Crystal & Space group & Functional & Reflectivity at 450 nm [%] \\
\hline
PbAc4Se3 & I4/mmm & ML-r²SCAN+rVV10 & 27 \\
CaLaMg2P4Pt4 & P63/mmc & ML-r²SCAN & 35 \\
Mg2 Rh3 Sc1 & P$\bar{3}$m1, No. 164 & ML-r²SCAN & 46 \\
B2 Ir5 Pd3 Ru4 Sc2 & P2/m, No. 10 & ML-r²SCAN & 59 \\
Au7 Bi4 Cu2 Te7 & P$\bar{4}$m2, No. 115 & ML-r²SCAN & 53 \\
Zr6CoAs2 & P-62m & ML-r²SCAN & 48 \\
Cu1 Ga1 Mn1 Te4 & P4$_{1}$22, No. 91 & ML-r²SCAN+rVV10 & 39 \\
Ir3 Ni1 P4 Sr2 & Ama2, No. 40 & ML-r²SCAN & 39 \\
F2 Ir1 K2 Pd18 & P4mm, No. 99 & ML-r²SCAN & 55 \\
Bi1 Ni3 & Pm$\bar{3}$m, No. 221 & ML-r²SCAN & 48 \\
Pd2Au4InIr3 & P-4m2 & ML-r²SCAN & 58 \\
Ba1 Ga2 La1 Zn2 & P$\bar{3}$m1, No. 164 & ML-r²SCAN & 46 \\
Mg7 Sc7 Ti2 & Cm, No. 8 & ML-r²SCAN & 58 \\
Au1 Bi4 In3 & P4/mmm, No. 123 & ML-r²SCAN & 76 \\
Bi2 Cu1 Hf1 & P4/nmm, No. 129 & ML-r²SCAN+rVV10 & 56 \\
As1 Sn2 & P$\bar{3}$m1, No. 164 & ML-r²SCAN+rVV10 & 83 \\
TmY2Te4 & Cmcm & ML-r²SCAN+rVV10 & 34 \\
Sc3Mg2Pd2 & C2/m & ML-r²SCAN & 45 \\
Au6 Ru5 Sn1 & Cmmm, No. 65 & ML-r²SCAN & 61 \\
N4 Nb1 Y2 Zn1 & P$\bar{4}$2$_{1}$m, No. 113 & ML-r²SCAN & 26 \\
Mo5 Nb2 V5 & C2/m, No. 12 & ML-r²SCAN & 58 \\
Co4 Ni1 U1 & P6/mmm, No. 191 & ML-r²SCAN & 60 \\
Ga3 Pt1 V3 & C2/m, No. 12 & ML-r²SCAN & 52 \\
BaNi2Zn & R-3m & ML-r²SCAN & 52 \\
In1 Ir2 La2 & P4/mbm, No. 127 & ML-r²SCAN & 54 \\
C21 Re8 Ta16 & Amm2, No. 38 & ML-r²SCAN & 49 \\
Al1 La3 Ni1 & P6$_{3}$/mmc, No. 194 & ML-r²SCAN & 58 \\
Au1 Ca4 In3 Ru3 Ta1 & P3m1, No. 156 & ML-r²SCAN & 53 \\
Al8InPt12F3 & C2/m & ML-r²SCAN & 47 \\
Ag1 Cu1 Mg2 Zn2 & Ibam, No. 72 & ML-r²SCAN & 74 \\
Ge1 Ti1 Zn1 & I4mm, No. 107 & ML-r²SCAN & 48 \\
Cu2 La3 N4 Pd2 & P$\bar{3}$m1, No. 164 & ML-r²SCAN & 33 \\